Machine-learning estimates for real and hypothetical materials (not calculations):

At the ML-r²SCAN+rVV10 level, P63/mcm Ti5Si3(10-10) on Pbcn MgNb2O6(010) (remark: this method failed a lab check) shows a work of interfacial separation of 2.94 J/m2.
At the ML-r²SCAN+U and HSE06 level, ScLaO3 (Pnma) shows a static relative permittivity of 28.5.